Values estimated by a neural network for known or invented materials (not calculations).

amorphous 71SiO2·16.1B2O3·9.7Y2O3·3.2Al2O3 by ML-r2SCAN+rVV10 (remark: a learned potential made the glass) → density 2.69 g/cm³
amorphous 39.9B2O3·39.2BaO·21SiO2 by ML-r2SCAN+rVV10 (remark: a learned potential made the glass) → density 3.50 g/cm³
a-Fe40B55C5 by ML-r²SCAN (remark: a learned potential made the glass) → density 6.22 g/cm³
a-La0.6Zr0.4O0.746N0.636 by ML-r2SCAN+rVV10 (remark: a learned potential made the glass) → density 5.89 g/cm³
a-Si51As20Te29 by ML-r2SCAN+rVV10 (remark: a learned potential made the glass) → density 3.95 g/cm³
amorphous Ga29S43Te28 by ML-r2SCAN+rVV10 (remark: a learned potential made the glass) → density 4.23 g/cm³
Ni61P30C9 metallic glass by ML-r²SCAN (remark: a learned potential made the glass) → density 6.71 g/cm³
amorphous 55ZrO2·19.5Al2O3·14.8La2O3·10.7TiO2 by ML-r2SCAN+rVV10 (remark: a learned potential made the glass) → density 5.02 g/cm³
amorphous 85.2Nb2O5·14.8TiO2 by ML-r2SCAN+rVV10 (remark: a learned potential made the glass) → density 4.13 g/cm³
amorphous 85.1TiO2·14.9Bi2O3 by ML-r2SCAN+rVV10 (remark: a learned potential made the glass) → density 5.51 g/cm³
amorphous W32Hf46Sb22 by ML-r2SCAN+rVV10 (remark: a learned potential made the glass) → density 13.79 g/cm³
amorphous 72.6Ta2O5·16La2O3·11.3SiO2 by ML-r2SCAN+rVV10 (remark: a learned potential made the glass) → density 7.15 g/cm³